Properties predicted by machine learning for known or invented materials:

[ML-r2SCAN meta-GGA] AlSiC2(10-11) surface (P-3m1, no. 164): VBM depth below vacuum = 4.36 eV
[ML-HSE06+SOC] InAs/In0.1875Al0.25Ga0.5625As0.75Sb0.25 on InAs0.375P0.625(001) (remark: this method failed a lab check): E_v(InAs) - E_v(In0.1875Al0.25Ga0.5625As0.75Sb0.25) = -0.10 eV
[ML-r2SCAN meta-GGA] CaMg16GeTe3S15 (Fmm2), (113) surface: surface formation energy = 0.56 J/m²
[ML-r2SCAN meta-GGA] Sr4Zn2As2PBr3 (P2_1, no. 4), temperature: 300: r2SCAN-BTE orientationally averaged lattice thermal conductivity at 300 K in the isotopically pure limit = 1.08 W/m-K